Surrogate-model predictions

formula; method; work of separation [J/m²]
P2/c YTaO4(001) on Cmcm KCuO2(010); surrogate r²SCAN+rVV10; 0.24